Estimated by a model fitted to DFT

I_N-Cᵢ in wurtzite aluminum nitride was studied in ML-estimated HSE (remark: shallow levels aren't counted), where its charge-state transition level (+2/+3) under the CBM equals 4.63 eV.